Machine-learning estimates, not calculations

4H-silicon carbide (P6<sub>3</sub>mc, no. 186), Pd atom occupying a Si lattice site adjacent to N at an interstitial site; surrogate hybrid DFT (HSE06); binding energy (positive if they attract) (Pd_Si(-1) + N_i(0) → Pd_Si–N_i(-1)): 1.2 eV
β-silicon nitride, P atom occupying a Si lattice site adjacent to a S atom occupying a N lattice site; ML-predicted hybrid DFT (HSE06) (remark: shallow levels aren't counted); transition level above valence band (+2/0): 2.56 eV
bixbyite scandium oxide, Sc-vacancy-assisted migration of Sc-site Be, charge state -4; estimated DFT (r2SCAN); migration barrier: 1.98 eV
o-hafnium oxide (Pca2<sub>1</sub>, no. 29), Na at an interstitial site adjacent to vanadium at an interstitial site; estimated hybrid DFT (HSE06); binding energy (positive if they attract) (between neutral defects): 1.24 eV